Estimates, from a fitted model

RT ML-estimated elastic constant C44 of Ag0.98Yb0.02: 34.6 GPa